melt-quenched amorphous 50Nb₂O₅-25.4P₂O₅-24.6CaO (mol%) by ML-r2SCAN+rVV10 (remark: a learned potential made the glass) -> formation energy per atom -2.81 eV atom⁻¹
LaSi/Ge(111) Schottky contact by ML-r2SCAN with HSE06 band edges (remark: this method failed a lab check) -> n-SBH 0.47 eV
Ba₃PbBr₈ [#139] by ML-r2SCAN+rVV10 -> predicted band-gap energy 4.16 eV
Cs₅KTi₂O₇ [#4] by ML-r²SCAN -> predicted band-gap energy 4.00 eV